Estimated by a model fitted to DFT

crystal & functional & remark & ideal work of separation [J/m^2] \\
\hline
Mo$_2$GaC (10$\bar{1}$2) (P6$_3$/mmc) on top of PdCoO$_2$ (01$\bar{1}$2) (R$\bar{3}$m) & ML-estimated r²SCAN+rVV10 & - & 2.3 \\
Sb$_2$Te (0001) (P$\bar{3}$m1) on top of Al (110) (Fm$\bar{3}$m) & ML-estimated r²SCAN+rVV10 & - & 0.7 \\
ScNbO$_4$ (010) (P2/c) on top of BaWO$_4$ (101) (I4$_1$/a) & ML-estimated r²SCAN+rVV10 & - & 0.79 \\
PtCoO$_2$ (0001) (R$\bar{3}$m) on top of HfH$_2$ (112) (I4/mmm) & ML-estimated r²SCAN+rVV10 & - & 4.89 \\
ZrTe$_5$ (010) (Cmcm) on top of Pt (110) (Fm$\bar{3}$m) & ML-estimated r²SCAN+rVV10 & - & 1.82 \\
AgCuS (001) (Cmcm) on top of Ag$_2$BaS$_2$ (0001) (P$\bar{3}$m1) & ML-estimated r²SCAN+rVV10 & - & 0.87 \\
PtCoO$_2$ (0001) (R$\bar{3}$m) on top of Bi$_2$Ru$_2$O$_7$ (111) (Fd$\bar{3}$m) & ML-estimated r²SCAN+rVV10 & - & 3.59 \\
Hf$_3$Ge$_2$ (110) (P4/mbm) on top of Ta$_6$S (001) (C2/c) & ML-estimated r²SCAN+rVV10 & - & 4.5 \\
Ti (10$\bar{1}$1) (P6$_3$/mmc) on top of Rb$_2$PtC$_2$ (10$\bar{1}$0) (P$\bar{3}$m1) & ML-estimated r²SCAN+rVV10 & this method failed a lab check: work of separation & 0.49 \\
InPO$_4$ (001) (Cmcm) on top of SiO$_2$ (01$\bar{1}$1) (P3$_2$21) & ML-estimated r²SCAN+rVV10 & - & 1.44 \\
Pd (100) (Fm$\bar{3}$m) on top of ZrNi$_3$ (10$\bar{1}$0) (P6$_3$/mmc) & ML-estimated r²SCAN+rVV10 & - & 4.5 \\
CoPt (001) (P4/mmm) on top of YRh$_2$ (111) (Fd$\bar{3}$m) & ML-estimated r²SCAN+rVV10 & - & 3.77 \\
RuO$_2$ (101) (P4$_2$/mnm) on top of V$_3$B$_2$ (110) (P4/mbm) & ML-estimated r²SCAN+rVV10 & - & 5.66 \\
Ni (111) (Fm$\bar{3}$m) on top of YSi (001) (Cmcm) & ML-estimated r²SCAN+rVV10 & - & 3.12 \\
NiSi (111) (Pnma) on top of CoGa$_3$ (100) (P4$_2$/mnm) & ML-estimated r²SCAN+rVV10 & - & 2.79 \\
Ti$_5$Si$_3$ (10$\bar{1}$1) (P6$_3$/mcm) on top of Ta$_2$C (01$\bar{1}$1) (P$\bar{3}$m1) & ML-estimated r²SCAN+rVV10 & - & 3.79 \\